Machine-learning estimates, not calculations

With ML-estimated HSE06, we obtain for a C atom occupying an O site next to Sc substituting for Mg in MgO [Fm-3m] (remark: shallow levels aren't counted) a position of the +5/+3 level above the VBM of 1.15 eV.
Calculations on C on Te's site next to Na on Zn's site in zinc-blende ZnTe with estimated HSE06 yield a binding energy for E_F pinned at mid-gap of -0.39 eV.
With ML-estimated HSE06, we obtain for Al on In's site next to interstitial Na in c-In2O3 a binding energy of the complex formed via Al_In(0) + Na_i(+1) → Al_In–Na_i(+1) of 0.22 eV.
With surrogate HSE06, we obtain for Ga on B's site next to Sc on B's site in bulk hexagonal BN a binding energy of the neutral pair of -0.01 eV.
With ML-estimated HSE06, we obtain for a complex of interstitial Cr and interstitial Cu in rutile GeO2 a binding energy (positive if they attract) (Cr_i(+3) + Cu_i(+2) → Cr_i–Cu_i(+5)) of -1.35 eV.
Calculations on a Mo atom occupying a C site paired with an extra, interstitial Cr atom in diamond (C) with ML-estimated HSE06 yield a binding energy, neutral complex from neutral partners of 3.26 eV.
With surrogate HSE06, we obtain for As on N's site next to Li on Al's site in wurtzite AlN a fixed-charge binding energy (q = +4) of 5.48 eV.
With surrogate HSE06, we obtain for interstitial In diffusion in Y3Al5O12 [Ia-3d] (garnet, charge +1) a kinetic barrier to long-range diffusion of 0.72 eV.
With surrogate HSE06, we obtain for the nearest-neighbour configuration of the Na interstitial and the As_Al substitutional defect in θ-Al2O3 a charge-conserving binding energy for As_Al(-2) + Na_i(+1) → As_Al–Na_i(-1) of 1.85 eV.
With surrogate HSE06, we obtain for a complex of Ge substituting for Ga and a single Si atom replacing N at nearest-neighbour separation in wurtzite GaN a pair binding energy at total charge 0 of 1.03 eV.
Calculations on the S_O substitutional defect as a nearest neighbour of a single Cl interstitial in HfSiO4 [I41/amd] with surrogate HSE06 (remark: shallow levels aren't counted) yield a (-1/-3) level measured from the valence band maximum of 6.93 eV.
Calculations on substitutional Zn on the C site in the first coordination shell of Al at a site normally held by Si in 4H-SiC [P63mc] with ML-HSE06 yield a binding energy, neutral complex from neutral partners of 1.59 eV.
Calculations on a nearest-neighbor pair of a missing arsenic atom and molybdenum substituting for gallium in zinc-blende GaAs [F-43m] with ML-predicted HSE06 yield a binding energy with pair and constituents neutral of 1.56 eV.
Calculations on a Sn_In substitution beside a Ga_P substitution in zinc-blende InP [F-43m] with surrogate HSE06 (remark: shallow levels aren't counted) yield a thermodynamic charge transition level (0/-1) from the valence band of 0.81 eV.
Calculations on La on Be's site next to a vacancy of Be in wurtzite BeO with ML-estimated HSE06 (remark: shallow levels aren't counted) yield a distance of the -1/-3 level below the conduction band of 0.38 eV.
With ML-estimated HSE06, we obtain for the nearest-neighbour configuration of interstitial Na and one H atom in an interstitial position in cuprite Cu2O (remark: shallow levels aren't counted) a +1/0 charge-state transition energy above the VBM of 0.75 eV.
With ML-r2SCAN, we obtain for vacancy-assisted Pt on Si sites (with V_Si) [+2] in silicon a migration enthalpy of 1.56 eV.
With ML-HSE06, we obtain for Sn substituting for Si paired with Re occupying one Si site at nearest-neighbour distance in α-quartz SiO2 a binding energy (positive if they attract) (Re_Si(0) + Sn_Si(-1) → Re_Si–Sn_Si(-1)) of 0.8 eV.
With ML-estimated HSE06, we obtain for the S_Sb-H_i complex in zinc-blende GaSb an association energy for S_Sb(+1) + H_i(+1) → S_Sb–H_i(+2) of 0.39 eV.
With ML-r2SCAN, we obtain for diffusing Mn interstitials in charge state +3 in LaAlO3 [R-3c] (rhombohedral) a long-range migration barrier of 1.53 eV.
With ML-estimated HSE06, we obtain for tin replacing a gallium atom paired with a Na_i interstitial in InGaZnO4 [P2/m] (an ordered alloy) a binding energy (positive if they attract) (Sn_Ga(+1) + Na_i(+1) → Sn_Ga–Na_i(+2)) of -0.34 eV.
Calculations on a complex of interstitial F and the F interstitial at nearest-neighbour separation in β-Ga2O3 with estimated HSE06 yield a binding energy of the complex formed via F_i(0) + F_i(+1) → F_i–F_i(+1) of 0.85 eV.
With ML-HSE06, we obtain for a nearest-neighbor pair of interstitial Cr and N on the Si site in SiGe, ordered as zinc blende (the real alloy is random) (remark: shallow levels aren't counted) a transition level for 0/-1 relative to the VBM of 1.05 eV.
Calculations on Li on W's site next to interstitial Ni in 2H-WS2 with surrogate HSE06 yield a stabilization energy of the pair in Li_W(-2) + Ni_i(+1) → Li_W–Ni_i(-1) of 1.88 eV.